README: all listed values are machine-learned estimates of what the stated method would give and should not be cited as calculations or measurements. Some random noise has been added.

The segregation energy per atom (most stable interface position minus a position inside the semiconductor) that ML-estimated DFT-r2SCAN assigns to a substitutional germanium atom at the interface of ditantalum boride on silicon (110) (remark: an idealized interface) is 0.05 eV.
For the complex binding energy (neutral pair from neutral constituents, positive = bound) for a Zr–Ni defect pair (Zr$_{i}$–Ni$_{i}$) in wurtzite ZnO, the ML-estimated DFT-HSE06 value is 0.9 eV.
The entry for copper on SiGe (110) with the hydrogen interstitial at the interface (remark: an idealized interface) records the ML-estimated DFT-r2SCAN interface segregation energy as -1.3 eV.
For reference, the ML-estimated r2SCAN+rVV10 film-substrate work of separation (including relaxation, with the impurity remaining on the surface where it is more stable) for a layer of antimony (0001) on a substrate of monazite-type lanthanum phosphate (010) with sulfur at 1.12 monolayer coverage sandwiched between them (remark: this method failed a lab check: a work of adhesion's change between two substrates) is 0.2 J/m2.
For a pair made of tungsten incorporated on the silicon sublattice and a vanadium interstitial defect in zinc-blende Si0.5Ge0.5 (ordered alloy structure), the E_b (positive means attraction) for neutral defects at the ML-estimated DFT-HSE06 level of theory is 2.1 eV.
With the ML-estimated DFT-HSE06 functional, the binding energy Eb (neutral pair from neutral constituents, energy cost of separating the pair) for O on As's site next to interstitial Zn in cubic BAs (F-43m) works out to 3.64 eV.
Checked the ML-estimated DFT-HSE06 binding energy (positive if they attract) (between neutral defects) for a complex of substitutional F and substitutional Zr (FGe–ZrGe) in diamond-cubic germanium and got 2.80 eV.
Applied to the Ni_{Si}–Zr_{Si} pair in zinc-blende Si₀.₅Ge₀.₅ (F4̄3m, ordered alloy), ML-estimated DFT-HSE06 gives the binding energy Eb for neutral defects (positive = bound) as 1.1 eV.
The ML-estimated DFT-HSE06 functional places the binding energy (positive if they attract) (between neutral defects) for a pair made of Nb on the La site and an interstitial Cr atom in hexagonal lanthanum oxide at 2.2 eV.
Based on ML-estimated DFT-HSE06, the binding energy of the complex for neutral pair from neutral constituents (energy cost of separating the pair) for As_S–Ba_Zn in zincblende ZnS is estimated at about 0.16 eV.
Within ML-estimated r2SCAN+rVV10, the work of adhesion (energy per area to part the interface into relaxed surfaces, leaving the impurity where the energy is lower) for zirconia (111) (baddeleyite type) covered first with 0.62 ML of boron and then with indium (101) (remark: this method failed a lab check: a work of adhesion's change between two substrates) comes to 0.79 J/m2.
Property: interfacial work of separation; system: osmium (0001) on δ-MoN-type molybdenum mononitride (10$\bar{1}$0) with 1.2e15 atoms/cm² of nitrogen where the two meet (remark: this method has passed no lab check, and failed one on pairs that react); ML-estimated r2SCAN+rVV10 value: 1.7 J/m2.
